A fitted model's guesses for known or invented materials (not calculations)

InGaO<sub>3</sub>(10-12) on top of InP(110) by ML-r²SCAN+rVV10 with HSE06 band edges => valence offset (film less substrate) -2.61 eV
WSe<sub>2</sub>(0001) on top of Ba<sub>2</sub>ZrS<sub>4</sub>(001) by ML-r²SCAN+rVV10 with HSE06 band edges => valence offset (film less substrate) 0.13 eV
I41/a CaWO4(001) on Pnma CsPbBr3(010) by ML-r²SCAN+rVV10 with HSE06 band edges => valence offset (film less substrate) -2.91 eV
CaF<sub>2</sub>(111) on top of SnSe(100) [Pnma] by ML-r²SCAN+rVV10 with HSE06 band edges => valence offset (film less substrate) -5.12 eV
AlInAs<sub>2</sub>(100) [zincblende (110)] on top of BaAl<sub>2</sub>O<sub>4</sub>(0001) by ML-r²SCAN+rVV10 with HSE06 band edges => valence offset (film less substrate) 3.18 eV
Ba<sub>3</sub>P<sub>4</sub>(100) on top of monoclinic Al<sub>2</sub>O<sub>3</sub>(100) by ML-r²SCAN+rVV10 with HSE06 band edges => valence offset (film less substrate) 3.73 eV
AlInP<sub>2</sub>(112) [zincblende (110)] on top of YSF(0001) by ML-r²SCAN+rVV10 with HSE06 band edges => valence offset (film less substrate) 1.62 eV
Fd-3m Co3O4(100) on Fd-3m Si(110), fit 3 by ML-r²SCAN+rVV10 with HSE06 band edges => valence offset (film less substrate) -1.44 eV
InAs(110) on top of RbErO<sub>2</sub>(0001) by ML-r²SCAN+rVV10 with HSE06 band edges (remark: 4f levels left out) => valence offset (film less substrate) -0.17 eV
GaAs(110) on top of t-HfO<sub>2</sub>(101) by ML-r²SCAN+rVV10 with HSE06 band edges => valence offset (film less substrate) 3.66 eV
Sr<sub>2</sub>TiO<sub>4</sub>(001) on top of Lu<sub>2</sub>O<sub>3</sub>(110) by ML-r²SCAN+rVV10 with HSE06 band edges => valence offset (film less substrate) 0.15 eV
ZnAl<sub>2</sub>O<sub>4</sub>(110) on top of SrZnO<sub>2</sub>(001) by ML-r²SCAN+rVV10 with HSE06 band edges => valence offset (film less substrate) -0.63 eV
cubic GaN(110) on top of BaSnO<sub>3</sub>(100), lattice match 2 by ML-r²SCAN+rVV10 with HSE06 band edges => valence offset (film less substrate) 1.24 eV
InGaP<sub>2</sub>(112) [zincblende (110)] on top of SrTa<sub>4</sub>O<sub>11</sub>(10-12) by ML-r²SCAN+rVV10 with HSE06 band edges => valence offset (film less substrate) 2.91 eV
BaSnO<sub>3</sub>(100) on top of SrHfO<sub>3</sub>(001) by ML-r²SCAN+rVV10 with HSE06 band edges => valence offset (film less substrate) -0.20 eV
BaWO<sub>4</sub>(001) on top of Si(100), lattice match 2 by ML-r²SCAN+rVV10 with HSE06 band edges => valence offset (film less substrate) -4.60 eV
PbF<sub>4</sub>(001) on top of Si(100), lattice match 3 by ML-r²SCAN+rVV10 with HSE06 band edges => valence offset (film less substrate) -3.27 eV
cubic CdSe(110) on top of MgMoN<sub>2</sub>(10-12) by ML-r²SCAN+rVV10 with HSE06 band edges => valence offset (film less substrate) -1.45 eV
Ga<sub>3</sub>PO<sub>7</sub>(11-20) on top of BaZnO<sub>2</sub>(10-10), lattice match 4 by ML-r²SCAN+rVV10 with HSE06 band edges => valence offset (film less substrate) -1.58 eV
R-3m GeSb2Te4(0001) on I4/mmm BaO2(001) by ML-r²SCAN+rVV10 with HSE06 band edges => valence offset (film less substrate) 1.22 eV
KF(100) on top of Cu<sub>2</sub>O(111) by ML-r²SCAN+rVV10 with HSE06 band edges => valence offset (film less substrate) -4.38 eV
Fd-3m ZnGa2O4(111) on F-43m AlP(100), fit 2 by ML-r²SCAN+rVV10 with HSE06 band edges => valence offset (film less substrate) -2.96 eV
P-3m1 ZrS2(0001) on I-42d AgGaS2(101) by ML-r²SCAN+rVV10 with HSE06 band edges => valence offset (film less substrate) -0.74 eV
CaF<sub>2</sub>(111) on top of Sr<sub>2</sub>ZnN<sub>2</sub>(001) by ML-r²SCAN+rVV10 with HSE06 band edges => valence offset (film less substrate) -7.06 eV
WS<sub>2</sub>(0001) on top of GaPO<sub>4</sub>(10-10) by ML-r²SCAN+rVV10 with HSE06 band edges => valence offset (film less substrate) 4.99 eV
AlGaN<sub>2</sub>(100) [wurtzite (11-20)] on top of InGaSb<sub>2</sub>(112) [zincblende (110)] by ML-r²SCAN+rVV10 with HSE06 band edges => valence offset (film less substrate) -2.23 eV
Cmce P(010) on P42/mnm TiO2(110) by ML-r²SCAN+rVV10 with HSE06 band edges => valence offset (film less substrate) 2.92 eV
BeP<sub>2</sub>(110) on top of monoclinic BiVO<sub>4</sub>(010) by ML-r²SCAN+rVV10 with HSE06 band edges => valence offset (film less substrate) 2.18 eV
K<sub>2</sub>SiF<sub>6</sub>(111) on top of polar orthorhombic ZrO<sub>2</sub>(110) by ML-r²SCAN+rVV10 with HSE06 band edges => valence offset (film less substrate) -3.92 eV
cubic GeTe(110) on top of SrAu<sub>2</sub>O<sub>4</sub>(110) by ML-r²SCAN+rVV10 with HSE06 band edges => valence offset (film less substrate) 2.17 eV
NbBO<sub>4</sub>(110) on top of BaMg<sub>2</sub>Bi<sub>2</sub>(0001) by ML-r²SCAN+rVV10 with HSE06 band edges => valence offset (film less substrate) -4.30 eV
RbNdSe<sub>2</sub>(0001) on top of Bi<sub>2</sub>GeTe<sub>4</sub>(0001) by ML-r²SCAN+rVV10 with HSE06 band edges (remark: 4f levels left out) => valence offset (film less substrate) 0.86 eV